Task: estimate the ML-r2SCAN+rVV10 result for a Pd (001) coating on VSi-terminated V3Si (001).
Answer: interface spacing 1.6 Å

Task: estimate the ML-r2SCAN+rVV10 result for a Bi (0001) coating on TiB (101).
Answer: interface spacing 1.7 Å

Task: estimate the ML-r2SCAN+rVV10 result for Pd(111) on MoSi2(001) (molybdenum disilicide structure).
Answer: interface spacing 1.8 Å

Task: estimate the ML-r2SCAN+rVV10 result for an AgMg (110) coating on NaCl (001).
Answer: interface spacing 3.1 Å

Task: estimate the ML-r2SCAN+rVV10 result for a Ni (001) coating on SnO2 (110).
Answer: interface spacing 1.5 Å

Task: estimate the ML-r2SCAN+rVV10 result for Be(0001) on ReO3(110) (rhenium trioxide structure).
Answer: interface spacing 1.1 Å

Q: What does ML-r2SCAN+rVV10 give for a Sb (0001) coating on NbC (110)?
A: The interface spacing is 2.2 Å.

Q: What does ML-r2SCAN+rVV10 give for a Be (0001) coating on Ti2N (110)?
A: The interface spacing is 1.6 Å.

Task: estimate the ML-r2SCAN+rVV10 result for a RuAl (110) coating on PbWO4 (101).
Answer: interface spacing 2.1 Å

Task: estimate the ML-r2SCAN+rVV10 result for a Ce (001) coating on Sr-terminated SrSnO3 (010).
Answer: interface spacing 2.6 Å

Task: estimate the ML-r2SCAN+rVV10 result for a Sr (111) coating on SrO-terminated SrTiO3 (001).
Answer: interface spacing 2.3 Å

Q: What does ML-r2SCAN+rVV10 give for a Mg (0001) coating on Ta2C (0001)?
A: The interface spacing is 2.5 Å.

Q: What does ML-r2SCAN+rVV10 give for Pt(001) on YAlO3(100) (orthorhombic perovskite structure)?
A: The interface spacing is 1.9 Å.

Task: estimate the ML-r2SCAN+rVV10 result for an Al (111) coating on RuB2 (110).
Answer: interface spacing 1.8 Å

Q: What does ML-r2SCAN+rVV10 give for an Ir (111) coating on Sr-terminated SrMoO3 (001)?
A: The interface spacing is 3.0 Å.

Q: What does ML-r2SCAN+rVV10 give for a CoAl (110) coating on LaAlO3 (10−14)?
A: The interface spacing is 1.7 Å.

Q: What does ML-r2SCAN+rVV10 give for Rh(001) on CuAlO2(01−12) (delafossite structure)?
A: The interface spacing is 1.8 Å.

Q: What does ML-r2SCAN+rVV10 give for an Ir (001) coating on TaB (111)?
A: The interface spacing is 1.7 Å.

Task: estimate the ML-r2SCAN+rVV10 result for an Al3Sc (111) coating on baddeleyite-type HfO2 (001).
Answer: interface spacing 1.5 Å

Task: estimate the ML-r2SCAN+rVV10 result for Au(001) on LiGaO2(010) (β-NaFeO2 structure).
Answer: interface spacing 2.1 Å

Task: estimate the ML-r2SCAN+rVV10 result for a V (110) coating on C49-type TiSi2 (001).
Answer: interface spacing 1.9 Å

Q: What does ML-r2SCAN+rVV10 give for a Ga (010) coating on PdSi (111)?
A: The interface spacing is 1.5 Å.

Task: estimate the ML-r2SCAN+rVV10 result for a Ta (110) coating on Mo2C (101).
Answer: interface spacing 1.6 Å

Q: What does ML-r2SCAN+rVV10 give for a CoAl (110) coating on bixbyite-type In2O3 (110)?
A: The interface spacing is 1.4 Å.